All values below are estimates from a machine-learned model of what the named method would give, not calculations or measurements. Some random noise has been added.

The estimated r²SCAN+rVV10 number for the impurity-modified work of separation of the tungsten(110)/silica(0001) (quartz structure) interface after the addition of Al impurities at 1.2e15 cm⁻² (remark: this method failed a lab check: a work of adhesion's change between two substrates) is about 0.58 J/m².
The estimated r²SCAN+rVV10 relaxed work of separation (cost per unit area of detaching the film, with the impurity on the more favourable face) for hafnium silicate (100) (zircon structure) coated with copper(111), with H at a dose of 1.4e15 cm^-2 at the boundary (remark: this method failed a lab check: a work of adhesion's change between two substrates) is 0.50 J/m².
For the titanium nitride (001)/BaO-terminated barium titanate (001) (cubic perovskite structure) junction incorporating 10.1 atoms/nm² of H (remark: not checked against measurements), we find the estimated DFT (r2SCAN) relaxed work of separation to be about 0.0 J/m².
Turning to iridium(111) deposited over Cl impurities at 5.4e14 cm⁻² on zinc aluminate (001) (spinel structure) (remark: this method failed a lab check: a work of adhesion's change between two substrates), the estimated r²SCAN+rVV10 relaxed adhesion energy (work per area to split the interface, minimized over which surface keeps the impurity) amounts to 0.4 J/m².
Q: What is the estimated DFT (r2SCAN) relaxed interfacial work of separation for the gallium(010)/niobium pentoxide (111) (B-type pentoxide structure) boundary decorated with 3/4 ML of H (remark: not checked against measurements)? A: about 0.4 J/m².
In the estimated r²SCAN+rVV10 description of ruthenium(0001) bonded to magnesium oxide (110) (rock salt structure) with Zr at an areal density of 7.2 nm^-2 in between (remark: this method failed a lab check: a work of adhesion's change between two substrates), the work of adhesion (energy per area to part the interface into relaxed surfaces, leaving the impurity where the energy is lower) is 3.2 J/m².
The estimated DFT (r2SCAN) work of separation (relaxed, with the impurity staying on whichever surface gives the lower energy) for the interface between niobium(110) and lanthanum oxide (0001) (A-type sesquioxide structure) containing 12.8 atoms/nm² of O (remark: not checked against measurements) is 1.0 J/m².
The value we adopt for the estimated DFT (r2SCAN) relaxed work of separation (cost per unit area of detaching the film, with the impurity on the more favourable face) of B-terminated scandium diboride (11-21) (aluminium diboride structure) coated with antimony(0001), with a sheet density of 1.1e15 F atoms per cm² at the boundary (remark: not checked against measurements) is 0.05 J/m².
